Rough figures, taken from calculations and perturbed at random.

At the approximate r²SCAN+rVV10 with HSE06 band edges level, the Schottky barrier height for electrons for W(110) on LiGaO2(010) (β-NaFeO2 structure) (remark: the interface didn't stay intact) is about 1.3 eV.
The approximate r²SCAN number for the E$_m$ (3D, upper bound) of P diffusing interstitially in orthorhombic Si$_2$N$_2$O (singly negative) is 2.73 eV.
In this work, the energy change on moving from the main interface site to an interstitial site in the interface for interstitial Br at the Si$_{0.75}$Ge$_{0.25}$/Si(110) interface (1.19 x 10^14 cm^-2) (remark: another sort of site lies lower; the alloy is an ordered stand-in) at the approximate HSE level is -0.01 eV.
For the (2+/0) defect level below the bottom of the conduction band for interstitial O next to interstitial O in 4H-SiC (P63mc) (remark: O_i–O_i(+2) can rearrange into a lower defect), the approximate HSE value is 3.14 eV.
For reference, the approximate r²SCAN association energy (($\mathrm{Fe_{Ga}}$-$\mathrm{Mg_{Ga}}$)$^{-}$ formed from $\mathrm{Fe_{Ga}}^{0}$ + $\mathrm{Mg_{Ga}}^{-}$, energy cost of separating the pair) for the Fe-Mg pair ($\mathrm{Fe_{Ga}}$–$\mathrm{Mg_{Ga}}$) in β-Ga$_2$O$_3$ (C2/m, #12) is about 0.42 eV.
In the case of Ga in Pd at 650 K, the ΔE$_{seg}$ (deepest site) from approximate r²SCAN is about -0.5 eV.
The approximate r²SCAN+rVV10 with HSE06 band edges data give the hole barrier from PtSTe into Mo$_{0.25}$W$_{0.75}$Se$_2$ for Mo0.25W0.75Se2 on PtSTe (remark: this method failed a lab check: barrier for holes) as 0.3 eV.
For the Ge-C pair ($\mathrm{Ge_{C}}$–$\mathrm{C_{i}}$) in cubic diamond (C), approximate r²SCAN gives the association energy (($\mathrm{Ge_{C}}$-$\mathrm{C_{i}}$)$^{+}$ formed from $\mathrm{Ge_{C}}^{0}$ + $\mathrm{C_{i}}^{+}$, energy cost of separating the pair) as 1.51 eV.
The approximate r²SCAN data give the Q (diffusion) for the Ti–vacancy pair moving on the Ru sublattice in Ru as 5.17 eV.
At the approximate r²SCAN+rVV10 with HSE06 band edges level, the hole barrier from BaSiN$_2$ into CaF$_2$ for orthorhombic BaSiN$_2$(010) on a fluorite CaF$_2$(110) substrate is about 5.80 eV.
For a system consisting of the Cu host with Ir solute at T = 750 K, the approximate r²SCAN Gibbs free energy of grain boundary segregation is -0.16 eV.
The Schottky barrier height for holes that approximate r²SCAN+rVV10 with HSE06 band edges assigns to a film of fcc Co(100) on orthorhombic Bi$_2$SiO$_5$(100) (remark: this method failed a lab check: a barrier's change between two metals on one substrate) is about 2.7 eV.
Note that the approximate HSE06 (VASP, unrelaxed, k points: 2, spin orbit: False) electron injection barrier shift for In_Ge at the a-Ti$_{0.50}$(Si,Ge)0.50/Si$_{0.5}$Ge$_{0.5}$ contact (plane 4, site 3, 2 Ge + 2 Si neighbours, sample 10) is 0.76 eV.
Based on approximate HSE, the association energy (neutral defects, energy cost of separating the pair) for the Fe-Si pair ($\mathrm{Fe_{Ga}}$–$\mathrm{Si_{Ga}}$) in beta-Ga$_2$O$_3$ is estimated at about 0.7 eV.
For the (+/-) defect level below the bottom of the conduction band of the Ti-vacancy pair ($\mathrm{Ti_{Hf}}$–$\mathrm{V_{Si}}$) in zircon-type HfSiO$_4$ (remark: the host may rearrange around Ti_Hf–v_Si(+1); a lower state of Ti_Hf–v_Si(+1) may be missing; Ti_Hf–v_Si can rearrange into a lower defect), approximate HSE yields about 4.71 eV.
